N4Ta2TiVZr in I4mm, No. 107 by ML-DFT-r2SCAN -> shear modulus 171 GPa
SrTiGe in I4/mmm by ML-DFT-r2SCAN -> shear modulus 35 GPa
AuCsCu4P2Pd in P4/mmm, No. 123 by ML-DFT-r2SCAN -> shear modulus 23 GPa
Sc2MoGa in Fm-3m by ML-DFT-r2SCAN -> shear modulus 45 GPa
Ir7SnSrV7 in Pmm2, No. 25 by ML-DFT-r2SCAN -> shear modulus 78 GPa
As2Ca2O2Zn3 in I4/mmm, No. 139 by ML-r2SCAN+rVV10 -> shear modulus 47 GPa
Bi8SbSe in P42/mmc, No. 131 by ML-DFT-r2SCAN -> shear modulus 13 GPa
AsGd2O5 in P-1, No. 2 by ML-DFT-r2SCAN -> shear modulus 43 GPa
Li6Ca3ZnSe4O16 in C2/c by ML-DFT-r2SCAN -> shear modulus 28 GPa
Au2Ba3Si4 in C2/m, No. 12 by ML-DFT-r2SCAN -> shear modulus 34 GPa
B12Cr3Ge6Mg13 in Pca21, No. 29 by ML-DFT-r2SCAN -> shear modulus 71 GPa
RuI2 in P-3m1 by ML-r2SCAN+rVV10 -> shear modulus 18 GPa